Properties predicted by machine learning (not calculations):

## AlAsP (P fraction 0.125)/GaAsP (P fraction 0.625) on a (110) Sn substrate
ML-HSE06 + spin-orbit coupling results
remark: this method failed a lab check
CBM of GaAs0.375P0.625 relative to AlAs0.875P0.125: -0.46 eV

## In0.3125Ga0.6875As0.375Sb0.625/GaAsSb (Sb fraction 0.875) on a (001) GaAs0.25Sb0.75 substrate
ML-HSE06 + spin-orbit coupling results
remark: this method failed a lab check
CBM of GaAs0.125Sb0.875 relative to In0.3125Ga0.6875As0.375Sb0.625: 0.32 eV

## InGaSb (In fraction 0.375)/CdSe on a (110) AlAs0.55Sb0.45 substrate
ML-HSE06 + spin-orbit coupling results
remark: this method failed a lab check
CBM of CdSe relative to In0.375Ga0.625Sb: -0.46 eV

## ZnSSe (Se fraction 0.875)/Al0.4375Ga0.5625As0.8125P0.1875 on a (110) Ge substrate
ML-HSE06 + spin-orbit coupling results
remark: this method failed a lab check
CBM of Al0.4375Ga0.5625As0.8125P0.1875 relative to ZnS0.125Se0.875: 0.35 eV

## In0.9375Ga0.0625As/Cd0.625Mg0.375S0.6875Se0.25Te0.0625 on In0.3125Ga0.6875Sb(001)
ML-HSE06 + spin-orbit coupling results
remark: this method failed a lab check
CBM of Cd0.625Mg0.375S0.6875Se0.25Te0.0625 relative to In0.9375Ga0.0625As: 0.80 eV

## Cd0.1875Mg0.8125Se/In0.625Ga0.375P on InP(110)
ML-HSE06 + spin-orbit coupling results
remark: this method failed a lab check
CBM of In0.625Ga0.375P relative to Cd0.1875Mg0.8125Se: -0.56 eV

## InAlAs (In fraction 0.375)/AlAsSb (Sb fraction 0.6875) on a (001) ZnTe substrate
ML-HSE06 + spin-orbit coupling results
remark: this method failed a lab check
CBM of AlAs0.3125Sb0.6875 relative to In0.375Al0.625As: 0.43 eV

## GaAsSb (Sb fraction 0.25)/Al0.875Ga0.125As0.6875Sb0.3125 on a (110) GaAs substrate
ML-HSE06 + spin-orbit coupling results
remark: this method failed a lab check
CBM of Al0.875Ga0.125As0.6875Sb0.3125 relative to GaAs0.75Sb0.25: -0.10 eV

## In0.8125Al0.1875As0.5P0.5/In0.6875Al0.3125As0.75Sb0.25 on a (001) In0.1875Ga0.8125As substrate
ML-HSE06 + spin-orbit coupling results
remark: this method failed a lab check
CBM of In0.6875Al0.3125As0.75Sb0.25 relative to In0.8125Al0.1875As0.5P0.5: 0.02 eV

## In0.8125Al0.1875As0.1875P0.8125/InAlAs (In fraction 0.375) on a (001) InP substrate
ML-HSE06 + spin-orbit coupling results
remark: this method failed a lab check
CBM of In0.375Al0.625As relative to In0.8125Al0.1875As0.1875P0.8125: 0.24 eV

## InAsP (P fraction 0.75)/AlAs0.4375P0.3125Sb0.25 on a (001) InP substrate
ML-HSE06 + spin-orbit coupling results
remark: this method failed a lab check
CBM of AlAs0.4375P0.3125Sb0.25 relative to InAs0.25P0.75: 0.38 eV

## Al0.625Ga0.375As/Hg0.1875Zn0.0625Cd0.3125Mg0.4375Te0.75Se0.25 on GaAs(110)
ML-HSE06 + spin-orbit coupling results
remark: this method failed a lab check
CBM of Hg0.1875Zn0.0625Cd0.3125Mg0.4375Te0.75Se0.25 relative to Al0.625Ga0.375As: -0.62 eV

## Si0.15625Ge0.75Sn0.09375/Ge on a (001) Si0.25Ge0.75 substrate
ML-HSE06 + spin-orbit coupling results
remark: this method failed a lab check
CBM of Ge relative to Si0.15625Ge0.75Sn0.09375: 0.02 eV

## AlSb/In0.375Ga0.625Sb on InP(001)
ML-HSE06 + spin-orbit coupling results
remark: this method failed a lab check
CBM of In0.375Ga0.625Sb relative to AlSb: -0.20 eV

## GaAsSb (Sb fraction 0.125)/GaAsP (P fraction 0.0625) on a (001) GaAs substrate
ML-HSE06 + spin-orbit coupling results
remark: this method failed a lab check
CBM of GaAs0.9375P0.0625 relative to GaAs0.875Sb0.125: 0.07 eV

## ZnSeTe (Te fraction 0.6875)/GaAsSb (Sb fraction 0.4375) on a (001) GaSb substrate
ML-HSE06 + spin-orbit coupling results
remark: this method failed a lab check
CBM of GaAs0.5625Sb0.4375 relative to ZnSe0.3125Te0.6875: -0.71 eV

## InP/Zn0.3125Mg0.6875Te on GaSb(001)
ML-HSE06 + spin-orbit coupling results
remark: this method failed a lab check
CBM of Zn0.3125Mg0.6875Te relative to InP: 1.30 eV

## ZnSTe (Te fraction 0.625)/Al0.25Ga0.75As0.5625Sb0.4375 on a (001) Hg0.625Mg0.375S substrate
ML-HSE06 + spin-orbit coupling results
remark: this method failed a lab check
CBM of Al0.25Ga0.75As0.5625Sb0.4375 relative to ZnS0.375Te0.625: -0.13 eV

## Ge/InAlAs (In fraction 0.6875) on a (001) Si0.25Ge0.75 substrate
ML-HSE06 + spin-orbit coupling results
remark: this method failed a lab check
CBM of In0.6875Al0.3125As relative to Ge: -0.17 eV

## Al0.25Ga0.75As/GaP on GaAs(001)
ML-HSE06 + spin-orbit coupling results
remark: this method failed a lab check
CBM of GaP relative to Al0.25Ga0.75As: -0.16 eV

## In0.375Ga0.625As0.4375Sb0.5625/In0.0625Ga0.9375Sb on GaSb(110)
ML-HSE06 + spin-orbit coupling results
remark: this method failed a lab check
CBM of In0.0625Ga0.9375Sb relative to In0.375Ga0.625As0.4375Sb0.5625: 0.49 eV

## Si0.34375Ge0.65625/Si on Si0.1875Ge0.8125(001)
ML-HSE06 + spin-orbit coupling results
remark: this method failed a lab check
CBM of Si relative to Si0.34375Ge0.65625: -0.60 eV

## Zn0.625Cd0.375Se0.3125Te0.6875/In0.75Al0.25As on GaSb(001)
ML-HSE06 + spin-orbit coupling results
remark: this method failed a lab check
CBM of In0.75Al0.25As relative to Zn0.625Cd0.375Se0.3125Te0.6875: -0.64 eV

## AlGaAs (Al fraction 0.75)/In0.125Al0.875As0.8125P0.1875 on a (001) InAs substrate
ML-HSE06 + spin-orbit coupling results
remark: this method failed a lab check
CBM of In0.125Al0.875As0.8125P0.1875 relative to Al0.75Ga0.25As: -0.03 eV

## In0.1875Al0.8125As0.5P0.5/AlAsP (P fraction 0.5625) on a (110) AlAs0.9375Sb0.0625 substrate
ML-HSE06 + spin-orbit coupling results
remark: this method failed a lab check
CBM of AlAs0.4375P0.5625 relative to In0.1875Al0.8125As0.5P0.5: -0.16 eV

## GaAsP (P fraction 0.0625)/In0.25Ga0.75As0.4375P0.5625 on a (110) Al0.75Ga0.25As substrate
ML-HSE06 + spin-orbit coupling results
remark: this method failed a lab check
CBM of In0.25Ga0.75As0.4375P0.5625 relative to GaAs0.9375P0.0625: 0.05 eV

## GaP/SiGe (Ge fraction 0.875) on a (001) GaP substrate
ML-HSE06 + spin-orbit coupling results
remark: this method failed a lab check
CBM of Si0.125Ge0.875 relative to GaP: -0.27 eV

## In0.125Al0.1875Ga0.6875As/HgZnS (Hg fraction 0.125) on a (001) AlAs substrate
ML-HSE06 + spin-orbit coupling results
remark: this method failed a lab check
CBM of Hg0.125Zn0.875S relative to In0.125Al0.1875Ga0.6875As: -0.11 eV

## Si/AlAs0.5625P0.4375 on Si0.75Ge0.25(001)
ML-HSE06 + spin-orbit coupling results
remark: this method failed a lab check
CBM of AlAs0.5625P0.4375 relative to Si: 0.24 eV

## In0.5625Al0.4375As0.5Sb0.5/In0.8125Ga0.1875P0.6875Sb0.3125 on a (001) Al0.875Ga0.125Sb substrate
ML-HSE06 + spin-orbit coupling results
remark: this method failed a lab check
CBM of In0.8125Ga0.1875P0.6875Sb0.3125 relative to In0.5625Al0.4375As0.5Sb0.5: -0.38 eV

## InGaAs (In fraction 0.375)/GaAlP (Ga fraction 0.25) on a (110) GaAs substrate
ML-HSE06 + spin-orbit coupling results
remark: this method failed a lab check
CBM of Ga0.25Al0.75P relative to In0.375Ga0.625As: 0.22 eV

## GaAsSb (Sb fraction 0.6875)/ZnSeTe (Te fraction 0.25) on a (001) InP substrate
ML-HSE06 + spin-orbit coupling results
remark: this method failed a lab check
CBM of ZnSe0.75Te0.25 relative to GaAs0.3125Sb0.6875: 0.07 eV